crystal & space group & theory & lowest plasmon [eV] \\
\hline
IrAuSi$_{4}$ & P4/mmm & ML-r2SCAN & 20 \\
Ag$_{4}$In$_{2}$Cu & R$\bar{3}$m & ML-r2SCAN & 9 \\